Estimated by a model fitted to DFT

4H-SiC in P63mc, Be_Si substitutional defect next to one Cd atom in place of a host C atom by estimated HSE06 (remark: shallow levels aren't counted) => ε(+2/+1) measured down from the conduction band edge 2.97 eV
zinc-blende GaP, nearest-neighbor pair of Mo replacing a Ga atom and a La atom occupying a Ga site by ML-estimated HSE06 => binding energy for E_F pinned at mid-gap 0.2 eV
Si in Fd-3m, vanadium migration by the interstitial mechanism, diamond-cubic, charge +1 by ML-estimated HSE06 => migration barrier 1.27 eV
wurtzite AlN, N on Al's site next to Nb on Al's site by ML-estimated HSE06 => binding energy at E_F = the valence band's top -1.51 eV
monoclinic HfO2 in P21/c, tungsten atom occupying a hafnium site next to a copper atom at an interstitial site by ML-HSE06 (remark: shallow levels aren't counted) => transition level above valence band (-2/-3) 5.36 eV
quartz-type GeO2, Al_Ge-Mn_i pair by estimated HSE06 => pair binding energy (Al_Ge(-1) + Mn_i(+1) → Al_Ge–Mn_i(0)) 1.27 eV
zinc-blende GaSb in F-43m, N_Sb-Sn_Ga complex by estimated HSE06 => defect-pair binding energy for N_Sb(0) + Sn_Ga(+1) + 2 e⁻ → N_Sb–Sn_Ga(-1) 0.44 eV
bixbyite In2O3, vacancy left by a missing In atom in the first coordination shell of the In vacancy by estimated HSE06 => energy released by the reaction v_In(-1) + v_In(0) → v_In–v_In(-1) 1.48 eV
Y3Al5O12 in Ia-3d, Co in interstitial configuration in charge state +2, garnet by estimated HSE06 => migration barrier 0.71 eV
monoclinic ZrO2 in P21/c, N_O-Zr_i complex by ML-HSE06 (remark: shallow levels aren't counted) => ε(+3/+2) above the valence band maximum 3.53 eV
rutile SnO2 in P42/mnm, 1NN complex of a single Hf atom replacing Sn with Se on the O sublattice by ML-estimated HSE06 => binding energy (positive if they attract) (Hf_Sn(0) + Se_O(+2) → Hf_Sn–Se_O(+2)) 0.28 eV
cubic Y2O3 in Ia-3, Mn_Y substitution beside Ca on the Y site by estimated HSE06 (remark: shallow levels aren't counted) => transition level above valence band (+1/0) 0.86 eV
TiO2 in I41/amd, interstitial Mo carrying total charge +2, anatase by surrogate HSE06 => migration barrier 1.47 eV
WSe2 in P63/mmc, interstitial antimony diffusion, bulk 2H, charge +1 by ML-predicted r2SCAN => diffusion barrier 1.11 eV
litharge-type SnO, N on O's site next to Zr on Sn's site by ML-HSE06 => pair binding energy for a Fermi level at the conduction band's bottom -0.04 eV
wurtzite GaN in P63mc, C_N-W_Ga complex by surrogate HSE06 => complex binding energy, C_N(-1) + W_Ga(+2) → C_N–W_Ga(+1) 1.69 eV
zinc-blende BAs, interstitial Pd in charge state 0 by surrogate HSE06 => activation energy for migration 1.23 eV
HfZrO4 in Pc, complex of In in place of one Zr atom and a Te atom occupying an O site, an ordered alloy by surrogate HSE06 => binding energy (positive if they attract) (between neutral defects) 1.76 eV
zinc-blende SiGe, H at an interstitial site next to one S atom in place of a host Si atom, an ordered alloy by ML-estimated HSE06 => binding energy in the neutral charge state 1.41 eV
bulk 2H-WS₂ in No. 194, interstitial vanadium diffusion, singly positive by ML-predicted DFT-r2SCAN => migration barrier 1.05 eV
LaAlO3, Ga in interstitial configuration in the +3 charge state, rhombohedral by ML-predicted r2SCAN => diffusion barrier 0.93 eV
ZnS in F-43m, Ti on Zn moving with a neighbouring V_Zn, q = -2, zinc-blende by estimated r2SCAN => migration enthalpy 1.6 eV
fluorite CaF2, first-neighbour pair formed by interstitial H and a single Be atom replacing Ca by estimated HSE06 => binding energy of the complex formed via Be_Ca(+1) + H_i(+1) → Be_Ca–H_i(+2) 0.48 eV
NiSi2 in Fm-3m, Fe_Si–V_Si pair, fluorite-type by surrogate r2SCAN => rate-limiting migration barrier 1.74 eV